formula	space group	theory	reflectance at the local minimum of the reflection spectrum [%]
La3PdZn3Sn2	#189	ML-r²SCAN	49.4
CaYIn	#194	ML-r²SCAN	39.2
Mg8ScIr7F48	#148	ML-r²SCAN	5.5
ScLaRu2Si2	#99	ML-r²SCAN	42.3
LuZn	#221	ML-r²SCAN	45.4
Sc6NiPd5	#71	ML-r²SCAN	23.2
TaMoTe2	#123	ML-r²SCAN	40.9
Ba2AgO	#14	ML-r²SCAN	20.1
Y2PdC2	#139	ML-r²SCAN	34.3
CaMg6Zr	#123	ML-r²SCAN	56.6
ordered BaGe0.5Si1.5	#69	ML-r²SCAN	31.7
Cr2GeN	R-3m	ML-r²SCAN	47.5
Sc2IrIn8	P2/m	ML-r²SCAN	56.9
CaTaAlCuPb3	C2	ML-r²SCAN	50.5
Zr4Ti2Nb6Fe19	#187	ML-r²SCAN	53.3
SrLa2Ru	#164	ML-r²SCAN	47.0
Sr4MnAl3O12	#229	ML-r2SCAN+U	5.3
Mg10Al4Zn7	#217	ML-r²SCAN	78.6
ZrAg2Zn10	#69	ML-r²SCAN	54.1
Cr2Co4Bi3Rh	Pmmm	ML-r²SCAN	50.7
ScRuPtAl	#47	ML-r²SCAN	43.5
ScAg2Ga	P63/mmc	ML-r²SCAN	42.9
GaAg2Pt2Se5F3	P4mm	ML-r2SCAN+rVV10	28.1
Ba2PdCu4Ge3	#115	ML-r²SCAN	41.8